These calculated values have been blurred a little, so none is exact.

The approximate DFT-HSE06 functional places the trap depth E<sub>c</sub> − E<sub>t</sub> (0/2−) for a defect pair of hydrogen at an interstitial site and scandium substituting for hafnium in HfO<sub>2</sub> (hafnia) (Pca2<sub>1</sub>) at about 1.78 eV.
If approximate r²SCAN+rVV10 with HSE06 band edges is used for ZrSSe on WSSe, the resulting conduction band offset (ZrSSe relative to WSSe) is -1.60 eV.
The pairing energy (positive means attraction) for neutral pair from neutral constituents obtained with approximate DFT-HSE06 for a defect pair of phosphorus substituting for silicon and carbon substituting for silicon in alpha-quartz silica is 1.76 eV.
The approximate r²SCAN+rVV10 functional places the work per unit area to rigidly separate the interface for ML MoSSe (Se side down) supported on Al (111) at about 0.8 J m-2.
Property: conduction band offset (Al<sub>0.3125</sub>Ga<sub>0.6875</sub>P relative to AlAs<sub>0.1875</sub>P<sub>0.8125</sub>); system: the junction between AlP<sub>0.8125</sub>As<sub>0.1875</sub> and Ga<sub>0.6875</sub>Al<sub>0.3125</sub>P, (001) orientation, at the in-plane lattice constant of GaP; approximate HSE06+SOC value: about 0.5 eV.
The approximate DFT-HSE06 value of the pairing energy (positive means attraction) for E<sub>F</sub> = E<sub>v</sub> + E<sub>g</sub>/2 for Si on Ge's site next to interstitial H in rutile GeO2 (P42/mnm) is 0.2 eV.
For WSTe on PbI2, the conduction band offset (WSTe relative to PbI<sub>2</sub>) at the approximate r²SCAN+rVV10 with HSE06 band edges level of theory is about 1.39 eV.
Applied to the 2D heterostructure BiClTe/In2Se3-tet (remark: this method failed a lab check: barrier for holes), approximate r²SCAN+rVV10 with HSE06 band edges gives the valence band offset (In<sub>2</sub>Se<sub>3</sub>-tet relative to BiClTe) as 0.8 eV.
Approximate r²SCAN+rVV10 with HSE06 band edges | Pnma Sb2Se3(100) on Cmc21 Sr2Nb2O7(010) | valence band offset (Sb<sub>2</sub>Se<sub>3</sub> relative to Sr<sub>2</sub>Nb<sub>2</sub>O<sub>7</sub>) | about 2.3 eV
Estimated 3D migration energy E<sub>m</sub> (upper bound) for vacancy-mediated beryllium diffusion on the yttrium sublattice in rhombohedral yttrium oxyfluoride (charge state -4) (remark: The guest and the vacancy have formal charges of one sign, so they may repel, and be kept together only by the definition; The lowest form's or the saddle's largest moves, in the smaller cell and then in HSE06, add up to over 0.8 Å, so HSE06's value is less sure) (approximate DFT-r2SCAN): 3.1 eV.
For the pairing energy (positive means attraction) for F<sub>O</sub><sup>1+</sup> + F<sub>i</sub><sup>0</sup> → (F<sub>O</sub>-F<sub>i</sub>)<sup>1+</sup> for a defect pair of fluorine at an interstitial site and fluorine substituting for oxygen in c-indium(III) oxide (remark: F_i can rearrange into a lower defect), the approximate DFT-HSE06 value is 0.70 eV.
In approximate DFT-HSE06, the interface segregation energy E<sub>seg</sub> with respect to bulk Si associated with P in place of Ge or Si at the interface of Si0.5Ge0.5 on Si(110) (1.19×10¹⁴ per cm²) (remark: the alloy is an ordered stand-in) is about -0.01 eV.
The approximate r²SCAN+rVV10 functional places the work per unit area to rigidly separate the interface for ML WSSe (S side down) supported on Tl (10-10) at 0.24 J m-2.
Within approximate r²SCAN+rVV10 with HSE06 band edges, the conduction band offset (PtGeSe relative to BiOBr) for the PtGeSe (010)/BiOBr (001) heterojunction comes to about 0.37 eV.
Based on approximate HSE06+SOC, the conduction band offset (In<sub>0.25</sub>Ga<sub>0.75</sub>P relative to In<sub>0.25</sub>Al<sub>0.75</sub>As) for In0.25Al0.75As/In0.25Ga0.75P on GaAs(001) is estimated at 0.08 eV.
The approximate DFT-r2SCAN vacancy formation energy E<sub>f</sub> for Ni migration by the vacancy mechanism in Mo (Im-3m, bcc, on Mo's site, paired with a vacancy of Mo) is about 2.98 eV.
Evaluating the conduction band offset (YF<sub>3</sub> relative to BN) for the YF<sub>3</sub> (010)/hexagonal BN (0001) heterojunction with approximate r²SCAN+rVV10 with HSE06 band edges gives 0.0 eV.
System: the junction between Zn<sub>0.6875</sub>Mg<sub>0.3125</sub>Se<sub>0.0625</sub>Te<sub>0.9375</sub> and Hg<sub>0.1875</sub>Mg<sub>0.8125</sub>Se<sub>0.875</sub>Te<sub>0.125</sub>, (110) orientation, at the in-plane lattice constant of GaSb; functional: approximate HSE06+SOC; valence band offset (Zn<sub>0.6875</sub>Mg<sub>0.3125</sub>Se<sub>0.0625</sub>Te<sub>0.9375</sub> relative to Hg<sub>0.1875</sub>Mg<sub>0.8125</sub>Se<sub>0.875</sub>Te<sub>0.125</sub>): 0.89 eV.
